Surrogate-model predictions

wurtzite GaN (P63mc), Ag on Ga's site next to P on N's site
functional: surrogate HSE06
remark: shallow levels aren't counted
charge-state transition level (−1/−2) referenced to the VBM: 2.1 eV

4H-SiC, complex formed by vanadium incorporated on the carbon sublattice and zirconium incorporated on the carbon sublattice
functional: ML-predicted HSE06
remark: shallow levels aren't counted
charge-state transition level (+2/+1) referenced to the VBM: 1.08 eV